At the ML-r²SCAN level, an YNb/a-HfSiO4 stack, interfacial oxygen 2 nm⁻² (remark: a learned potential made the glass; this method failed a lab check) shows an effective work function of 3.72 eV.
According to ML-r2SCAN with HSE06 band edges, the V_Ir defect in LiMgIrH6 (lithium magnesium iridium hydride) (space group P-31c, no. 163) (remark: further charges may be stable) has a transition level above valence band (0/-1) of 3.76 eV.
At the ML-r²SCAN level, MoRh3 on BeTe (001) shows an interface energy of 1.03 J/m².
At the ML-r²SCAN level, amorphous Ta79Ti16Hf5 oxide (remark: a learned potential made the glass) shows a static dielectric constant of 20.2.
According to ML-r2SCAN+rVV10, amorphous Si82Fe18 oxynitride with 57% N (remark: a learned potential made the glass) has a density of 3.13 g/cm³.
According to ML-r²SCAN, Sr4MgZn3 intermetallic (space group Pmm2, no. 25) has a bulk modulus of 23.3 GPa.
At the ML-r2SCAN+rVV10 level, C7H12N6 (space group P-1, no. 2) shows a hole mass of 7.7 m_e.
According to ML-r²SCAN, a Ti3In/a-HfO2 stack, interfacial oxygen 7 nm⁻² (remark: a learned potential made the glass) has a unrelaxed work of separation of 3.35 J/m².
According to ML-r²SCAN, the (113) surface plane of Ta5VSn2 intermetallic (space group P-4m2, no. 115) has a work function of 4.09 eV.
According to ML-HSE06+SOC, the AlAsSb (Sb fraction 0.125)/Al0.25Ga0.75As0.625Sb0.375 heterojunction, pseudomorphic on InP(001) (remark: this method failed a lab check) has an electron barrier from the first layer into the second of -0.01 eV.
At the ML-r2SCAN+rVV10 level, the (01-18) surface of Ca4P3 (space group R-3m) shows a work function of 3.54 eV.
According to ML-HSE, N on O's site in Ba2InNbO6 (space group Fm-3m) (remark: further charges may be stable) has a transition level above valence band (0/-1) of 1.75 eV.